ML estimates for materials that may not exist.

## amorphous Si-Sr-Hf-O-N (cation ratio Si:Sr:Hf = 75:14:11, N/(N+O) = 0.59)
ML-r2SCAN+rVV10 results
remark: a learned potential made the glass
formation energy: -1.9 eV/atom